Calculated results with some random noise added

approximate DFT-HSE06 predicts that a hydrogen–fluorine defect pair (H_i–F_i) in monoclinic hafnium oxide (remark: F_i–H_i can rearrange into a lower defect; the host may rearrange around F_i(0); F_i can rearrange into a lower defect) has a binding energy of the complex for F_i^{×} + H_i^{•} → (F_i-H_i)^{•} (energy released on pairing) of 0.42 eV.

approximate DFT-HSE06 predicts that a chlorine–chlorine defect pair (Cl_Te–Cl_Te) in ZnTe (zinc telluride) (remark: the host may rearrange around Cl_Te–Cl_Te(-2); the host may rearrange around Cl_Te(-1)) has a binding energy of the complex for Fermi energy at the conduction band edge (energy released on pairing) of 0.35 eV.

approximate DFT-HSE06 gives a vacancy–magnesium defect pair (V_In–Mg_In) in c-indium oxide (remark: Mg_In–v_In(+2) can rearrange into a lower defect; the host may rearrange around Mg_In–v_In(+2); the host may rearrange around Mg_In(+1); v_In(+2) can rearrange into a lower defect; the host may rearrange around v_In(+2)) a binding energy of the complex for Fermi level at the host's own trapped hole's level (energy released on pairing) of 0.6 eV.

approximate DFT-HSE06 gives an indium–gallium defect pair (In_Sn–Ga_Sn) in tetragonal rutile tin dioxide a binding energy of the complex for Ga_Sn^{×} + In_Sn′ → (Ga_Sn-In_Sn)′ (energy released on pairing) of 0.59 eV.

approximate DFT-HSE06 gives an yttrium–carbon defect pair (Y_Zr–C_O) in HfZrO4 (HZO) in No. 7 (ordered alloy) a binding energy of the complex for C_O^{•••} + Y_Zr′ → (C_O-Y_Zr)^{••} (energy released on pairing) of 0.48 eV.

approximate DFT-HSE06 predicts that Cd on Ga's site next to S on P's site in zinc-blende GaP in F-43m has a binding energy of the complex for neutral defects (energy released on pairing) of 2.97 eV.

approximate DFT-HSE06 gives Li on Ga's site next to Zr on Ga's site in β-Ga2O3 in C2/m a binding energy of the complex for neutral defects (energy released on pairing) of 3.4 eV.

approximate DFT-HSE06 predicts that Sr on La's site next to Zr on La's site in hexagonal La2O3 in P-3m1 has a binding energy of the complex for Sr_La′ + Zr_La^{•} → (Sr_La-Zr_La)^{×} (energy released on pairing) of 0.32 eV.